Crystal, Symmetry, System, Theory, Formation energy [eV]
K4Ba4Bi4HfZr3O24, I-42m, "neutral Bi vacancy, Bi-rich", ML-r2SCAN, 8.68
YPaO4, "I4/mcm, no. 140", "neutral V_O defect, oxygen-rich environment", ML-r2SCAN, 5.96
SrGa2F8, I422, "neutral F vacancy, F-rich", ML-r2SCAN, 5.26
Co5Te4, "C2/m, no. 12", "neutral V_Co defect, cobalt-rich environment", ML-r2SCAN, -0.35
CsRb(BF4)2, R-3m, "neutral B vacancy, B-rich", ML-r2SCAN, 12.61
CaV2O6, P-31m, "neutral O vacancy, O-rich", ML-HSE06, 2.65
CaYRhPd, "F-43m, no. 216", "neutral V_Rh defect, rhodium-rich environment", ML-r2SCAN, 1.07
HfSc5W8N18, "R-3m, no. 166", "neutral V_Sc defect, scandium-rich environment", ML-r2SCAN, 6.01
Cd2YTaO6, I4/m, "neutral O vacancy, O-rich", ML-r2SCAN, 4.72
La5Tl2Al3, "Cmcm, no. 63", "neutral V_Tl defect, thallium-rich environment", ML-r2SCAN, 1.65
NdCoSi2, Cmcm, "neutral Nd vacancy, Nd-rich", ML-r2SCAN, 4.92
Y7Nb7Tl7Cu4O15, "P4/mmm, no. 123", "neutral V_Tl defect, thallium-rich environment", ML-r2SCAN, 0.45
VTaC2, "P63/mmc, no. 194", "neutral v_C defect, carbon-rich environment", ML-r2SCAN, 0.34
ZnInAgSO2, "Cm, no. 8", "neutral V_Ag defect, silver-rich environment", ML-r2SCAN+rVV10, 0.67
K4In7SiSe19, "Pban, no. 50", "neutral V_Se defect, selenium-rich environment", ML-r2SCAN, 0.07
Lu3Ga5O12 (LuGG), "Ia-3d, no. 230", "neutral V_Ga defect, gallium-rich environment", ML-r2SCAN, 8.87
Na2MgTe2, "P21/c, no. 14", "neutral V_Te defect, tellurium-rich environment", ML-r2SCAN+rVV10, 3.60
Sr2RhIrO6, "C2/m, no. 12", "neutral V_Ir defect, iridium-rich environment", ML-r2SCAN, 2.94
AgIn2GaPo3Se2, P1, "neutral Ag vacancy, Ag-rich", ML-r2SCAN+rVV10, 0.46
CaZrRuO6, P-31c, "neutral O vacancy, O-rich", ML-r2SCAN, 1.01
Ba4Al2Te2S5, P4/mbm, "neutral S vacancy, S-rich", ML-r2SCAN+rVV10, 4.04
Fe10Sb5As9Br6, P21, "neutral As vacancy, As-rich", ML-r2SCAN, 1.64
Y6RuIn2, "Pmm2, no. 25", "neutral V_Ru defect, ruthenium-rich environment", ML-r2SCAN, 1.68
Ni4ZrGeO8, F-43m, "neutral O vacancy, O-rich", ML-r2SCAN+U, 4.38
Mg4O5, "Cmmm, no. 65", "neutral V_O defect, oxygen-rich environment", ML-r2SCAN, 1.64
NaRuOBr4, "C2/m, no. 12", "neutral V_Br defect, bromine-rich environment", ML-r2SCAN, 0.86
Si2Ni18Te4PS2, "Pm, no. 6", "neutral V_Ni defect, nickel-rich environment", ML-r2SCAN, 0.05
Ge2TeS, P21/m, "neutral Ge vacancy, Ge-rich", ML-r2SCAN+rVV10, 0.36
ZrPd6Bi, "P4/mmm, no. 123", "neutral V_Bi defect, bismuth-rich environment", ML-r2SCAN, 1.15
Hf3GaN, Cmcm, "neutral N vacancy, N-rich", ML-r2SCAN, 4.69
Ba10Al5Ni5Rh2, "P1, no. 1", "neutral V_Rh defect, rhodium-rich environment", ML-r2SCAN, 1.56
BaCaLa, P4/nmm, "neutral Ca vacancy, Ca-rich", ML-r2SCAN, 0.95